At the ML-r2SCAN and r2SCAN+rVV10 level, NaYP2S6 (C2) shows a clamped-ion dielectric permittivity ε(∞) of 4.63. According to ML-r2SCAN+U and HSE06, La2TeMoAs2O13 (Cm) has a clamped-ion dielectric permittivity ε(∞) of 3.45. At the ML-GGA-PBEsol level, AgBiHfO$_{6}$Ti (R3, No. 146) shows a clamped-ion dielectric permittivity ε(∞) of 6.55. At the ML-HSE level, Al$_{2}$O$_{5}$Si (Imm2, No. 44) shows a clamped-ion dielectric permittivity ε(∞) of 2.58.